Estimates, from a fitted model

Columns: ML-estimated enthalpy of formation from the elements [eV/at.]; ML-estimated melting point [kelvins]; ML-estimated volume per atom [Å³]
TlH<sub>2</sub>BrO<sub>3</sub>: -0.75, 569, 14.36
MgSi<sub>3</sub>Se<sub>7</sub>: -0.71, 944, 26.2
EuO2: -2.91, 2088, 13.14
Cu<sub>2</sub>SiO<sub>4</sub>: -1.79, 1477, 10.56
Cs<sub>4</sub>CdBr<sub>6</sub>: -1.86, 844, 40.3
Lu3Cu5: -0.24, 1182, 17.78
Rh<sub>0.364</sub>Ir<sub>0.546</sub>Se<sub>2</sub>: -0.44, 1398, 18.83
Sr<sub>2</sub>ScF<sub>7</sub>: -4.25, 1336, 13.75
Ce3Rh (Im-3): -0.47, 874, 28.8
Li<sub>7</sub>Bi<sub>2</sub>: -0.59, 1122, 18.83
GeC: 0.12, 2030, 11.92
RbBrCl<sub>2</sub>: -1.22, 425, 32.2
LaGaCo<sub>2</sub>: -0.36, 1386, 18.12
TaRh<sub>8</sub>: -0.27, 2173, 14.04
Gd<sub>0.75</sub>Sc<sub>0.25</sub>CoO<sub>2.968</sub>: -2.62, 1957, 10.40
HoOs<sub>2</sub>: -0.31, 2667, 17.68
FeC3: 0.31, 1616, 8.57
Ta<sub>2</sub>Hg<sub>5</sub> (P4/mbm, No. 127): 0.13, 1148, 19.62
Sr<sub>14</sub>P<sub>19</sub> (R-3c, No. 167): -1.09, 1440, 25.9
KCl0.47Br0.53: -2.15, 981, 33.5
YbAl<sub>12</sub>: -0.15, 1041, 18.09
TiCu<sub>5</sub>: -0.05, 1249, 12.54
INi<sub>3</sub>: -0.09, 1277, 15.73
RbTl<sub>2</sub>Cl<sub>7</sub>: -1.13, 517, 30.3
Nb<sub>5</sub>Bi<sub>4</sub>: -0.08, 1515, 22.7
Tb3NdSc4O12: -3.90, 2315, 12.65
SrCd<sub>2</sub>I<sub>6</sub>: -1.09, 758, 38.2
LuPd<sub>2</sub>: -0.87, 1872, 17.68
Nb7O8: -2.27, 2124, 12.04
ZrI<sub>4</sub>: -1.01, 707, 41.2
CuF: -1.20, 867, 13.38
TbAs2I13: -0.42, 519, 42.6